# Estimates from a network trained on simulations for possibly hypothetical materials (not calculations)

Calculations on Ag(111) on BN(0001) (layered boron nitride structure) with ML-r2SCAN+rVV10 with HSE06 band edges yield a Φ$_{Bn}$ of 2.97 eV.
Calculations on Zr(0001) on KCl(001) (rock salt structure) with ML-r2SCAN+rVV10 with HSE06 band edges yield a Φ$_{Bn}$ of 1.55 eV.